Throughout this document, values are a machine-learned model's estimates of what the named functional would produce, not calculations or measurements. Some random noise has been added.

In surrogate r2SCAN, the work of separation after relaxation associated with the Nb(110)/rock salt-type HfN(110) stack with 11.6 atoms/nm² of H between the layers (remark: not checked against measurements) is 2.0 J/m2.
For Rh(111) deposited over 8.3e14 S atoms per square centimetre on O-ended PdCoO2(0001) (delafossite structure) (remark: not checked against measurements), we find the surrogate r2SCAN relaxed work of adhesion to be 0.09 J/m².
When TaSi2(10-11) (C40 structure) coated with Tl(0001), with C at an areal density of 8.8 nm^-2 at the boundary (remark: not checked against measurements) is treated with surrogate r2SCAN, the relaxed separation energy per unit area is about 0.5 J/m².
Checked the surrogate r2SCAN relaxed film-substrate work of separation for PtSi(111) (MnP structure) covered first with an amount of Cl equivalent to 2.29 ML and then with Bi(0001) (remark: not checked against measurements) and got about 0.8 J/m2.
The value we adopt for the surrogate r2SCAN+rVV10 work of separation (relaxed, with the impurity staying on whichever surface gives the lower energy) of the Pt(001)-on-delafossite-type PtCoO2(01-12) interface carrying F at a dose of 2.9e14 cm^-2 (remark: this method has passed no lab check, and failed one on pairs that react) is 1.8 J/m².
Surrogate r2SCAN+rVV10 | Mg(0001)/W-ended tungsten carbide-type WC(0001) with H at a coverage of 1 ML between film and substrate (remark: this method has passed no lab check, and failed one on pairs that react) | work of separation (relaxed, with the impurity staying on whichever surface gives the lower energy) | about 1.6 J/m²
Within surrogate r2SCAN, the impurity-modified work of separation for Cu(111) in contact with Ti-ended 211 MAX-type Ti2SC(0001) across an interface containing a sheet density of 6.5e14 F atoms per cm² (remark: not checked against measurements) comes to about 0.8 J/m2.
With the surrogate r2SCAN functional, the interfacial work of separation for a layer of Fe(110) on a substrate of SrF2(111) (fluorite structure) with a sheet density of 5.8e14 F atoms per cm² sandwiched between them (remark: not checked against measurements) works out to 0.45 J/m2.
The table lists the surrogate r2SCAN work of separation (relaxed separated slabs minus the joined interface, per unit area, with the impurity on its preferred side) for RuAl(110) on YF3(111) (β-YF3 structure) with N at a dose of 9.2e14 cm^-2 trapped beneath the film (remark: not checked against measurements) as 0.69 J/m2.
Method: surrogate r2SCAN; property: work of separation; structure: a film of Bi(0001) on SiO2(110) (rutile structure) with Ti at a dose of 4.0e14 cm^-2 at the interface (remark: not checked against measurements); value: 0.9 J/m2.
The surrogate r2SCAN+rVV10 value of the work of adhesion (energy per area to part the interface into relaxed surfaces, leaving the impurity where the energy is lower) for the In(101)-on-C-ended W2C(110) (ζ-Fe2N structure) interface carrying 1.4e15 B atoms per square centimetre (remark: this method has passed no lab check, and failed one on pairs that react) is about 1.4 J/m².
The relaxed adhesion energy (work per area to split the interface, minimized over which surface keeps the impurity) obtained with surrogate r2SCAN+rVV10 for an overlayer of Au(001) on rutile-type ZnF2(110) with O at a dose of 9.7e14 cm^-2 at the buried interface (remark: this method failed a lab check: a work of adhesion's change between two substrates) is 0.6 J/m2.
Using surrogate r2SCAN, we find that the relaxed work of separation (cost per unit area of detaching the film, with the impurity on the more favourable face) for the Nb(110)/Mo2C(111) (ζ-Fe2N structure) interface after the addition of 4.1e14 Mg atoms per square centimetre (remark: not checked against measurements) is 3.1 J/m2.
Surrogate r2SCAN+rVV10 work of adhesion (energy per area to part the interface into relaxed surfaces, leaving the impurity where the energy is lower) for Al(111) bonded to β-silicon nitride-type Si3N4(10-10) with P at 0.14 monolayer coverage in between (remark: this method failed its lab check): 2.5 J/m².
[surrogate r2SCAN] The relaxed separation energy per unit area for Ru(0001) in contact with Hf-ended HfB2(0001) (aluminium diboride structure) across an interface containing Cl at a dose of 1.3e15 cm^-2 (remark: not checked against measurements) is 0.7 J/m².
Surrogate r2SCAN+rVV10 work of separation after relaxation for Ca(001) deposited over a sheet density of 9.8e14 O atoms per cm² on rhenium diboride-type ReB2(11-20) (remark: this method has passed no lab check, and failed one on pairs that react): 0.86 J/m2.
